Estimated by a model fitted to DFT

With surrogate r2SCAN+rVV10, we obtain for a FePt(001) (P4/mmm)/TbHg(110) (Pm-3m) stack an ideal work of separation (W_sep) of 3.4 J/m².